Surrogate-model predictions

Formula & Method & Remark & Interfacial work of separation [J m⁻²] \\
\hline
Tl(10-10)/ThTe(110) stack & estimated r2SCAN+rVV10 & - & 1.07 \\
Pm-3m VIr3(100) on I41/amd NbBO4(110) & estimated r2SCAN+rVV10 & this method failed a lab check: work of separation & 2.59 \\
Mo(110) on HfGeO4(112) (scheelite structure) & estimated r2SCAN+rVV10 & this method failed a lab check: a work of adhesion's change between two substrates & 2.75 \\
RbSmO$_2$(10-14)/KMgF$_3$(110) stack & estimated r2SCAN+rVV10 & - & 0.61 \\
P63/mmc Os(10-11) on C2/c SnNb2O6(100) & estimated r2SCAN+rVV10 & this method failed a lab check: work of separation & 1.51 \\
CoSi(110)/Ru(10-10) stack & estimated r2SCAN+rVV10 & - & 4.49 \\
CrB(111)/ZnO(10-10) stack & estimated r2SCAN+rVV10 & this method failed a lab check: work of separation & 1.71 \\
SrSnO$_3$(010)/ZnGa$_2$O$_4$(100) stack & estimated r2SCAN+rVV10 & - & 2.23 \\
Cd(10-10)/TiTc(110) stack & estimated r2SCAN+rVV10 & - & 2.47 \\
DyNiSb(100)/ZnTe(110) stack & estimated r2SCAN+rVV10 & - & 1.11 \\
Co$_2$FeAl(111)/Rb$_2$PtS$_2$(011) stack & estimated r2SCAN+rVV10 & this method failed a lab check: work of separation & 1.16 \\
BiOF(001)/Sr$_2$Si(001) stack & estimated r2SCAN+rVV10 & - & 0.81 \\
Cmcm FeAl6(100) on F-43m NiMnSb(100) & estimated r2SCAN+rVV10 & - & 3.02 \\
RbTmS$_2$(0001)/Pr$_2$O$_2$Te(101) stack & estimated r2SCAN+rVV10 & - & 0.99 \\
DyH$_2$(111)/A15 W(111) stack & estimated r2SCAN+rVV10 & - & 3.25 \\
body-centered cubic W(110)/AuZn(111) stack & estimated r2SCAN+rVV10 & - & 3.36 \\
Pt(111)/NiAl(110) stack & estimated r2SCAN+rVV10 & - & 4.33 \\
AuSn$_4$(001)/TaN(11-20) [P-6m2] stack & estimated r2SCAN+rVV10 & - & 2.13 \\
R-3m NaYS2(0001) on Cmcm TlI(111) & estimated r2SCAN+rVV10 & - & 0.5 \\
Ta$_2$C(0001)/hexagonal Co(0001) stack & estimated r2SCAN+rVV10 & - & 5.29 \\
P63/mmc Ti2GaC(10-10) on Pm-3m AuZn(110) & estimated r2SCAN+rVV10 & - & 2.35 \\
BaO(100)/InGaP$_2$(001) [zincblende (100)] stack & estimated r2SCAN+rVV10 & - & 1.3 \\
Pt(110)/ZrSi$_2$(021) stack & estimated r2SCAN+rVV10 & - & 4.78 \\
Sc(0001) on TiSi2(010) (C49 structure) & estimated r2SCAN+rVV10 & this method has passed no lab check, and failed one on pairs that react & 3.29 \\
PbBi$_2$S$_4$(001)/K$_2$SiF$_6$(110) stack & estimated r2SCAN+rVV10 & - & 0.24 \\
I4/mcm Ir3Si(101) on Pa-3 PdSb2(111) & estimated r2SCAN+rVV10 & - & 2.76 \\
P63/mmc Mg(10-10) on R-3m KPrTe2(10-14) & estimated r2SCAN+rVV10 & this method failed a lab check: work of separation & 0.53 \\
Cmcm Zr3AlN(021) on Cmcm CaAg(010) & estimated r2SCAN+rVV10 & - & 1.82 \\
P63/mmc Ru(10-10) on Pnma LaAsTe(100) & estimated r2SCAN+rVV10 & this method failed a lab check: work of separation & 2.41 \\
NiGe(001)/YZn(100) stack & estimated r2SCAN+rVV10 & - & 3.04 \\
rock-salt NbN(100)/Ca$_4$Sb$_2$O(001) stack & estimated r2SCAN+rVV10 & this method failed a lab check: work of separation & 0.89 \\
Mo(110) on Nb2C(01−11) (anti-CdI2 structure) & estimated r2SCAN+rVV10 & this method has passed no lab check, and failed one on pairs that react & 4.45 \\